# Output of a DFT surrogate for real and hypothetical materials

CuYSnS3 (Cmcm)
functional: ML-DFT-r2SCAN
conduction-band effective mass along c: 1.15 m₀

Rb<sub>2</sub>KRhCl<sub>6</sub> (rubidium potassium rhodium chloride) (P-3m1)
functional: ML-r²SCAN+rVV10 shifted to the HSE06 gap
Abbe number V<sub>d</sub>: 26.9

Mg<sub>4</sub>Cd<sub>4</sub>O(O<sub>2</sub>)F<sub>12</sub> (R3m)
functional: ML-r²SCAN+rVV10
T<sub>D</sub>: 403 K

Mg42Zr7TlIn21 (Pnnm)
functional: ML-DFT-r2SCAN
reflectance (λ = 633 nm): 66.3 %